ML estimates for real and hypothetical materials (not first-principles results):

Calculations on niobium pentoxide [No. 12] with ML-r2SCAN yield an average ħω_LO of 85.8 meV.

With ML-r2SCAN, we obtain for TiZnRh4SeO12 [Cmcm] an average ħω_LO of 55.9 meV.

Calculations on Ca4Sb2Se [I-42d] with ML-r2SCAN+rVV10 and r2SCAN yield an average ħω_LO of 23.6 meV.

With ML-r2SCAN, we obtain for DySO₃F [No. 14] an average ħω_LO of 51.7 meV.

Calculations on Au₃Sm₃Sb₄ [No. 148] with ML-r2SCAN+rVV10 and r2SCAN yield an average ħω_LO of 15.0 meV.

Calculations on Y₆Sr₂BaO₁₂ [No. 174] with ML-r2SCAN yield an average ħω_LO of 61.0 meV.

Calculations on PbTe₂O₆ [No. 205] with ML-r2SCAN yield an average ħω_LO of 41.2 meV.

With ML-r2SCAN, we obtain for CaLa(O2)2F [Cmcm] an average ħω_LO of 48.7 meV.

Calculations on HfAsRuO₆ [No. 17] with ML-r2SCAN yield an average ħω_LO of 63.7 meV.

With ML-r2SCAN+rVV10 and r2SCAN, we obtain for Al7S10 [R32] an average ħω_LO of 47.1 meV.

With ML-r2SCAN, we obtain for Cu₂BaTe₂ [No. 62] an average ħω_LO of 16.2 meV.

With ML-r2SCAN+rVV10 and r2SCAN, we obtain for VLi₃Se₄ [No. 62] an average ħω_LO of 34.4 meV.